Estimated by a model fitted to DFT

formula  system  functional  result
4H-SiC  nearest-neighbour pair of the As-on-C substitution and the V_C defect  ML-HSE06  binding energy of the neutral pair 2.08 eV
monoclinic HfO2  F_O substitution next to interstitial Cu  surrogate HSE06  association energy for F_O(-1) + Cu_i(-1) → F_O–Cu_i(-2) 1.06 eV